A fitted model's guesses for real and hypothetical materials (not calculations)

Ba2ZrSnO6 (space group Fm-3m)
functional: ML-r2SCAN
m$_{pol}$ (holes): 6 m_e

CdIn$_4$Sb$_4$Te (space group #160)
functional: ML-r2SCAN+rVV10
K: 45 GPa

Nb$_3$C (space group #62)
functional: ML-r2SCAN
VLT (10 nm film): 18 %

Hf$_2$ZnN (space group #63)
functional: ML-r2SCAN
volume per atom: 15 Å³ per atom

Ba4Y8Ca (space group R-3m)
functional: ML-r2SCAN
free-carrier plasma energy without interband screening: 1.6 eV

Zn4BiMo3 (space group Imma)
functional: ML-r2SCAN+rVV10
bulk/shear modulus ratio: 2.5

NiFe$_4$Si$_8$ (space group #139)
functional: ML-r2SCAN
total DOS at the Fermi energy: 0.30 per eV per atom

C$_{28}$H$_{24}$ZnN$_4$O$_{10}$ (space group #2)
functional: ML-r2SCAN+rVV10
hole density-of-states effective mass: 9 m_e

TiRhCuZn (space group #216)
functional: ML-r2SCAN
700–1350 nm absorption cross section per volume of a sphere in water in the small-particle limit: 6.0 μm²/μm³

Ta2Nb10GeAu3 (space group Pmmm)
functional: ML-r2SCAN
density: 12 g/cm³

La$_{15}$Pd$_4$In (space group #123)
functional: ML-r2SCAN
ε$_2$^inter(3 eV): 8

Zn$_6$Fe$_2$PbSe$_8$ (space group #115), absolute temperature 300 K
functional: ML-r2SCAN
median mean free path of heat carriers: 25 nm